Task: estimate the ML model of the study of adsorption in HSE06 (starting from r²SCAN+rVV10's structures) result for AgIn₃P₂Te₂(001) surface (P4̄m2, no. 115).
Answer: adsorption energy of S by HSE06 1.20 eV